Surrogate-model predictions

Fm$\bar{3}$m Cu(111)/Pm$\bar{3}$m ScPd$_3$(110) / estimated r2SCAN+rVV10 / work of separation: 3.27 J/m²
Fm-3m PtSn2(110) on Fd-3m NdPt2(110) / estimated r2SCAN+rVV10 / work of separation: 2.24 J/m²
Fm$\bar{3}$m LuS(100)/Pnma Cr$_3$C$_2$(100) / estimated r2SCAN+rVV10 / work of separation: 2.87 J/m²
Fm$\bar{3}$m InTe(111)/P$\bar{3}$m1 CaCd$_2$P$_2$(10$\bar{1}$1) / estimated r2SCAN+rVV10 (remark: this method failed a lab check: work of separation) / work of separation: 0.59 J/m²
Im$\bar{3}$m Ta(110)/C2/m TaAs$_2$(20$\bar{1}$) / estimated r2SCAN+rVV10 / work of separation: 4.61 J/m²
P-3m1 PdTe2(0001) on P63/mmc V2GaC(0001) / estimated r2SCAN+rVV10 / work of separation: 2.94 J/m²
P$\bar{6}$m2 WC(10$\bar{1}$0)/Cmcm Sr$_3$Sn$_2$O$_7$(100) / estimated r2SCAN+rVV10 (remark: this method failed a lab check: work of separation) / work of separation: 0.66 J/m²
Fm$\bar{3}$m Cu(110)/Pbcn Rh$_2$O$_3$(010) / estimated r2SCAN+rVV10 (remark: this method failed a lab check: work of separation) / work of separation: 2.53 J/m²
Pm$\bar{3}$n Mo$_3$Ga(111)/Cccm SrGa$_2$Te$_4$(010) / estimated r2SCAN+rVV10 (remark: this method failed a lab check: work of separation) / work of separation: 1.52 J/m²
Nb(110) on Ta-ended Ta2N(0001) (ε-Fe2N structure) / estimated r2SCAN+rVV10 (remark: this method has passed no lab check, and failed one on pairs that react) / work of separation: 5.5 J/m²
P-3m1 Co2AlSi2(0001) on Fm-3m HoN(100) / estimated r2SCAN+rVV10 (remark: this method failed a lab check: work of separation) / work of separation: 1.84 J/m²
P213 CoSi(100) on I4/mmm Rb2CaH4(001) / estimated r2SCAN+rVV10 (remark: this method failed a lab check: work of separation) / work of separation: 1.18 J/m²
Fm$\bar{3}$m InTe(111)/Pmn2$_1$ Cu$_2$HgSiS$_4$(010) / estimated r2SCAN+rVV10 (remark: this method failed a lab check: work of separation) / work of separation: 0.38 J/m²
Cmcm ZrTe$_5$(010)/Cmcm La$_3$TaO$_7$(110) / estimated r2SCAN+rVV10 (remark: this method failed a lab check: work of separation) / work of separation: 0.43 J/m²
Pnnm RuSb2(010) on R-3m MgAl2Se4(0001) / estimated r2SCAN+rVV10 / work of separation: 0.28 J/m²
Fm$\bar{3}$m TiC(100)/Pc Ag$_2$ZnSiS$_4$(010) / estimated r2SCAN+rVV10 (remark: this method failed a lab check: work of separation) / work of separation: 0.85 J/m²
P6$_3$/mmc Pt$_2$Si$_3$(10$\bar{1}$0)/P6/mmm Li$_3$N(11$\bar{2}$0) / estimated r2SCAN+rVV10 (remark: this method failed a lab check: work of separation) / work of separation: 2.59 J/m²
P6$_3$/mmc PdTe(10$\bar{1}$1)/P$\bar{3}$m1 La$_2$O$_2$S(0001) / estimated r2SCAN+rVV10 (remark: this method failed a lab check: work of separation) / work of separation: 0.65 J/m²
Ce(001)/CuAl2-structured Ni$_2$B(101) interface / estimated r2SCAN+rVV10 (remark: this method has passed no lab check, and failed one on pairs that react) / work of separation: 3.9 J/m²
Al(001)/orthorhombic perovskite-structured LaInO$_3$(100) interface / estimated r2SCAN+rVV10 (remark: this method failed a lab check: a work of adhesion's change between two substrates) / work of separation: 1.87 J/m²
Pnnm CuSe$_2$(101)/Fm$\bar{3}$m LiH(100) / estimated r2SCAN+rVV10 (remark: this method failed a lab check: work of separation) / work of separation: 0.51 J/m²
Pm$\bar{3}$m CoAl(100)/Pm$\bar{3}$m LiTl(111) / estimated r2SCAN+rVV10 / work of separation: 2.97 J/m²
CuZn(110) on AlN(11−20) (wurtzite structure) / estimated r2SCAN+rVV10 (remark: this method failed its lab check) / work of separation: 1.57 J/m²
P3121 Te(10-10) on Fm-3m SrO(100) / estimated r2SCAN+rVV10 / work of separation: 0.41 J/m²